Estimated by a model fitted to DFT

At the estimated HSE06 level, the Be_Al substitutional defect as a nearest neighbour of Hf occupying one Al site in alpha-Al2O3 [R-3c] shows a binding energy evaluated at mid-gap of 0.83 eV.
At the ML-estimated HSE06 level, Nb at a Si site beside Li at a Si site in alpha-quartz SiO2 shows a complex binding energy with E_F at the conduction band's bottom of -0.98 eV.